Predictions of a model fitted to DFT (not simulated directly)

According to ML-r2SCAN, Ru6Al2C (Fm-3m) has an unsigned degree of spin polarisation at EF of 5.7 %.
At the ML-r²SCAN with HSE06 band edges level, Ti substituting for Al in spodumene (AlLiO6Si2) (at the chemical potential limit most favorable to the defect) (remark: further charges may be stable) shows a defect formation energy ΔHD,q (q = +1, EF = EV) of -3.65 eV.
At the ML-r²SCAN+U+rVV10 shifted to the HSE06 gap level, I2V (P-3m1, trigonal) shows a birefringence Δn at long wavelengths of 0.072.
At the ML-r2SCAN level, S6Se2V5 (P63cm, hexagonal) shows a vibrational Helmholtz free energy at 298 K of 12 meV per atom.